Machine-learning estimates, not calculations

Q: What does ML-DFT-r2SCAN give for Mn_i migration in O2Ti (P4_2/mnm) (rutile, +3 charge state)?
A: The migration barrier is 0.97 eV.